Learned estimates of DFT results for known or invented materials (not calculations).

With ML-r2SCAN, we obtain for ZrSc10As5N5O2 in C2/m a formation enthalpy of -2.05 eV atom⁻¹.